Crystal & Space group & Case & Method & Remark & Result \\
\hline
Hg-doped Au at 700 K & - & - & ML-r2SCAN meta-GGA & - & grain boundary segregation free energy -0.26 eV \\
P21/c MoO2(010) on Pnma Sb2Se3(100) & - & - & ML-r2SCAN+rVV10 with HSE06 band edges & this method failed a lab check & ΦBn 0.77 eV \\
amorphous Hf58Zr36Ti6 oxide & - & - & ML-r2SCAN+rVV10 & a learned potential made the glass & dens. 7.76 g/cm^3 \\
rhombohedral LaSrSbTe & R3m & F-for-Te substitution (FTe), in the growth that favours it most & ML-r2SCAN+rVV10 with HSE06 band edges & further charges may be stable & ΔHf (EF = E_VBM + Eg/2) 0.71 eV \\
tetragonal Al5Co2Ta & I4/mmm & - & ML-r2SCAN meta-GGA & - & compression modulus 161 GPa \\
TiB/6H-SiC(0001) Schottky junction & - & - & ML-r2SCAN meta-GGA & - & interface energy 1.65 J/m² \\
triclinic C30H28Cl2S14Zn3 & P-1 & - & ML-r2SCAN+rVV10 & - & electron effective mass 6.5 m_0 \\
amorphous Ge10Se73Si17 & - & - & ML-r2SCAN+D3 & a learned potential made the glass & E_form -0.25 eV/atom \\
Mg3Se2S & Cc & As on S's site & ML-HSE06 hybrid DFT & further charges may be stable & (1+/0) donor level above the valence band 0.86 eV \\
Pmn21 Cu2ZnSiS4(010) on Pnna GeAsSe(001) & - & - & ML-r2SCAN+rVV10 with HSE06 band edges & - & valence-band edge of the film above that of the substrate 0.59 eV \\
NiAs-type RhTe(10-11)/cubic CeO2(111) & - & - & ML-r2SCAN+rVV10 with HSE06 band edges & this method failed a lab check & ΦBn 0.76 eV \\
Ag(001) bonded to Mg2SiO4(100) & - & - & ML-r2SCAN+rVV10 with HSE06 band edges & - & ΦBn 3.52 eV \\
Ce(001) on Al2SiO5(001) (andalusite structure) & - & - & ML-r2SCAN+rVV10 with HSE06 band edges & - & ΦBn 2.35 eV \\
cubic PtZnSb & F-43m & - & ML-r2SCAN meta-GGA & - & electron-phonon resistivity at 300 K 14.7 μΩ·cm \\
1L-MoSi2N4/TaN(110) interface & - & - & ML-r2SCAN+rVV10 & - & energy per unit area to separate the interface into unrelaxed slabs 1.15 J/m² \\
monoclinic Ag4GeTe3 & Cc & Ag self-interstitial (Ag(i)) & ML-HSE06 hybrid DFT & further charges may be stable & (1+/0) donor level above the valence band 0.70 eV \\
Cc Cu2SnS3(010) on Cmc21 ZrGeTe4(010) & - & - & ML-r2SCAN+rVV10 with HSE06 band edges & - & valence-band edge of the film above that of the substrate -0.43 eV \\
monoclinic Zn3Ag2O4 & Cc & - & ML-HSE06 hybrid DFT & - & estimated Eg 1.24 eV \\
monoclinic Ni3AgBa2F12 & C2/m & - & ML-r2SCAN+U & - & estimated Eg 0.56 eV \\
Hf4Ga2Cu4Pd9Pt2 & R-3m & - & ML-r2SCAN meta-GGA & - & Drude plasma energy ħΩ_p 3.30 eV \\
dolomite-type BaSnB2O6 & - & - & ML-r2SCANh & - & low-frequency dielectric constant 9.5 \\
amorphous Ga0.81La0.19O1.5 & - & - & an ML model of a learned potential & - & dens. 4.71 g/cm^3 \\
NbPd3/Ga2AsSb(001) Schottky junction & - & - & ML-r2SCAN with HSE06 band edges & this method failed a lab check & ΦBn 0.16 eV \\
orthorhombic KAsSe2 & Pbca & K self-interstitial (K(i)) & ML-HSE06 hybrid DFT & further charges may be stable & (1+/0) donor level above the valence band 1.41 eV \\